Properties predicted by machine learning for known or invented materials (not first-principles results):

When orthorhombic HgZn3Te4 (No. 38) (at 300 K) is calculated with ML-r2SCAN+rVV10, the lattice component of thermal diffusivity is 1.89 mm²/s.
When InP(110) on top of SrBi2Ta2O9(100) is calculated with ML-r2SCAN+rVV10, the d_min (film–substrate) is 2.07 Å.
When orthorhombic Pr2NCl3 (No. 72) is calculated with ML-r2SCAN (remark: 4f levels left out), the hydrostatic pressure coefficient of the energy gap is -57 meV/GPa.
We ran ML-HSE06 with spin–orbit coupling on In0.8125Ga0.1875As0.875Sb0.125/CdSe on In0.25Ga0.75As(001) and found that its estimated band gap Eg of In0.8125Ga0.1875As0.875Sb0.125 is 0.250 eV.
We ran ML-r2SCAN+rVV10 with HSE06 band edges on NaF(100) on top of SeO2(100) (P41212) and found that its CBO (NaF relative to SeO2) is 3.26 eV.
When Ti2VZn (P4/mmm) is calculated with ML-r2SCAN, the speed of sound (longitudinal) is 5.75 km s⁻¹.
When rhombohedral NbTaO4 (No. 166) is calculated with ML-r2SCAN+U and HSE06, the ionic contribution to the dielectric constant is 17.9.
We ran ML-r2SCAN on rhombohedral Ca2LaAg9 (No. 166) and found that its small-sphere absorption in water over the 700–1350 nm range is 3.24 μm²/μm³.